These notes report only estimates from a machine-learned model of what the named methods would give, not calculations or measurements. Some random noise has been added.

For an In_Ge-Cd_Ge pair in zinc-blende Si0.5Ge0.5 (ordered alloy structure), we find the ML-HSE06 binding energy (positive = bound) for neutral pair from neutral constituents to be about 0.38 eV.
Next is the complex formed when the Fe interstitial joins a single S4V defect in Si (elemental silicon), where ML-HSE06 puts the incremental binding energy (separate cluster and interstitial minus the combined complex, all neutral) at 0.78 eV.
The ML-HSE06 data give the binding energy (positive if they attract) (between neutral defects) for a substitutional C atom adjacent to Mo in an interstitial position in diamond-cubic Ge (Fd-3m) as 1.50 eV.
The ML-HSE06 trapping energy (energy released when the neutral cluster binds one more neutral interstitial) for interstitial W held at a monovacancy with four In substituted in its first shell in germanium is 1.6 eV.
The ML-HSE06 value of the neutral-interstitial binding energy for Cr at an interstitial site held at a dopant-vacancy complex of composition Mg4V in Ge is 2.6 eV.
What does ML-HSE06 give for the binding energy (positive if they attract) (between neutral defects) of the complex formed by substitutional Au on the Ge site and substitutional Cd on the Si site in zinc-blende Si<sub>0.5</sub>Ge<sub>0.5</sub> (F-43m, an ordered alloy)? 1.01 eV.
The ML-HSE06 prediction for the binding energy (energy released on pairing) for neutral pair from neutral constituents of Zr on Si's site next to interstitial Co in diamond cubic Si (Fd-3m) is 1.45 eV.
Within ML-HSE06, the complex binding energy (energy cost of separating the pair) for neutral pair from neutral constituents for the Al-O pair (Al(Si)–O(i)) in Si-I comes to about 0.52 eV.
According to ML-HSE06, the trapping energy (energy released when the neutral cluster binds one more neutral interstitial) for Zr at an interstitial site bound to a dopant-vacancy complex of composition Ga4V in diamond-cubic germanium (Fd-3m) equals 2.0 eV.
The value we adopt for the ML-HSE06 binding energy (neutral pair from neutral constituents, positive if bound) of the Se–Ni complex (Se$_\text{Si}$–Ni$_\text{Si}$) in Si-I is 2.0 eV.
